Estimates, from a fitted model

Columns: ML-estimated lattice parameter [Angstrom]; ML-estimated atomic volume [Å³ per atom]; ML-estimated bulk modulus B [gigapascals]
V4LaAs12 (Im-3, No. 204) is 9.00 17.8 110
In0.9177Ga0.0093Te (Fm-3m, No. 225) is 7.01 30 38
Hf3As4 (I-43d, No. 220) is 8.21 18.8 120
Rb2ZrCl4.2Br1.8 (P-3m1, No. 164) is 8.24 31 13
NaBeN (P63/mmc, No. 194) is 3.329 11.2 77
FeV4S8 (P63/mmc, No. 194) is 6.61 16.5 74
Sn4.92Pd0.95Au1.652Pt2.478 (P63/mmc, No. 194) is 4.211 20 120
Cs2LiLuBr6 (Fm-3m) is 10.64 33 19
NiFe0.9In1.1O4 (Fd-3m, No. 227) is 8.20 11.3 180
Pr2GeN2O2 (P-3m1, No. 164) is 4.838 16.2 120
LiHgAsO4 (P-421m, No. 113) is 5.755 12.9 74
BaGa6 (Pm-3m, No. 221) is 4.988 22 53
Eu0.95Ba0.05Mo6S8 (R-3, No. 148) is 9.74 18.8 77
cobalt digermanide (Fm-3m, No. 225) is 5.441 14.7 140
EuRuP (P63/mmc) is 4.726 19.8 90
Yb2Al4PtPb2 (I4/mmm, No. 139) is 5.146 22 78
Ba2LaNi2O8Ta (P4/mmm, No. 123) is 4.126 13.3 130
GaCuReN (F-43m, No. 216) is 3.673 12.2 200
Yb5MnPb3 (P63/mcm) is 10.09 28 49
BaHg2Pb2 (P42/mnm, No. 136) is 5.843 30 37
SeMnBi (P4/nmm, No. 129) is 4.492 25 38
V0.94Nb1.06SC (P63/mmc) is 3.174 12.6 200
samarium oxyfluoride (P4/nmm, No. 129) is 3.982 14.2 130
SrPrCo10 (P6/mmm, No. 191) is 7.34 14.6 110
Rb3Sn2Br9 (P63/mmc, No. 194) is 8.61 36 12
Sr9Si38 (P63/mmc) is 6.47 21 70
Tb2BaZnS5 (I4/mcm, No. 140) is 8.05 23 66
TlO (P-62m, No. 189) is 5.705 17.5 62
Na3TaO8 (I-42m) is 6.57 12.4 45
SnRh3 (Pm-3n, No. 223) is 4.470 15.1 220
BaY0.6Gd0.4Mn2O5 (P4/nmm, No. 129) is 4.928 13.1 130
Rb3Cr2F9 (R-3c, No. 167) is 5.896 15.9 32